These calculated values have been blurred a little, so none is exact.

Going by approximate LDA (Quantum ESPRESSO, on a learned potential's structure), the E_seg per defect for a Σ9(221) boundary in copper with its spacious atomic site left vacant should be -1.04 eV.
Here the energy barrier for three-dimensional migration for diffusion of interstitial copper in rhombohedral AlLaO₃ (q=+2, unpaired electrons: 1) is given by approximate HSE06 hybrid DFT as about 2.01 eV.
Approximate HSE06 hybrid DFT puts the highest saddle-point energy for solute jumps for diffusion of the Ca_Zn-V_Zn complex in zincblende ZnTe (q=-2) at 0.44 eV.
According to approximate r2SCAN+rVV10 with HSE06 band edges, the VBM of AlN relative to ZrO₂ for hexagonal AlN(0001)A on top of cubic ZrO₂(111) equals about 0.07 eV.
Within the approximate HSE06 hybrid DFT approximation, the energy barrier for three-dimensional migration for diffusion of interstitial nickel in rocksalt MgO (q=+2, unpaired electrons: 2) takes the value about 0.35 eV.
For the diffusivity activation energy EA for diffusion of the Mg_Ti-V_Ti complex in hcp Ti, the approximate r2SCAN meta-GGA value is about 3.1 eV.
Estimated association energy for (Se_Si–Oᵢ)[+] formed from Se_Si[+] + Oᵢ[0] (positive means attraction) for Se on Si's site next to interstitial O in diamond cubic Si (Fd-3m) (approximate r2SCAN meta-GGA): 0.50 eV.
For a system consisting of substitutional Sn on Si site 1 (1 Ti and 3 Si neighbors) in the film of the amorphous Ti₀.₅₀Si₀.₅₀/Si contact (sample 10), the approximate HSE06+SOC electron SBH shift is about -0.05 eV.
With approximate r2SCAN meta-GGA, the ΔE relative to the closest pair (lowest found, q = +3, d = 4.98 Å) for Sn on In's site next to a vacancy of O in bixbyite In2O3 (Ia-3) is -0.14 eV.
The value we adopt for the approximate HSE06+SOC VBM of Al₀.₈₁₂₅Ga₀.₁₈₇₅As₀.₈₇₅P₀.₁₂₅ relative to In₀.₃₁₂₅Al₀.₆₈₇₅As₀.₃₁₂₅P₀.₆₈₇₅ of the Al₀.₈₁₂₅Ga₀.₁₈₇₅As₀.₈₇₅P₀.₁₂₅/In₀.₃₁₂₅Al₀.₆₈₇₅As₀.₃₁₂₅P₀.₆₈₇₅ interface on GaAs(001) is about 0.11 eV.
Approximate HSE06 hybrid DFT puts the E(dopant in AlAs) − E(dopant in GaAs) for interfacial As-site Bi in the AlAs/GaAs(001) heterostructure (1.56×10¹⁴/cm²) at about 0.44 eV.
Method: approximate r2SCAN meta-GGA; property: association energy for (N_O–Sn_In)[0] formed from N_O[-] + Sn_In[+] (positive means attraction); structure: N on O's site next to Sn on In's site in bixbyite In2O3 (Ia-3); value: 0.58 eV.
The approximate HSE06 hybrid DFT functional places the association energy for neutral pair from neutral constituents (positive means attraction) for the carbon-oxygen pair (C_Si–Oᵢ) in low quartz (SiO₂) at about 1.51 eV.
For the fcc Pd(111)/orthorhombic BeSiN₂(100) interface (remark: this method failed a lab check: a barrier's change between two metals on one substrate), the φBp expected from approximate r2SCAN+rVV10 with HSE06 band edges is 2.57 eV.
The electron SBH shift obtained with approximate r2SCAN (VASP, unrelaxed, k points: 4, spin orbit: False) for an amorphous Ti₀.₅₀(Si,Ge)0.50 contact to Si₀.₅Ge₀.₅ (sample 11) with one Ge atom in the film (site 3, coordinated to 1 Ti and 3 Ge) replaced by Sb is about -0.08 eV.
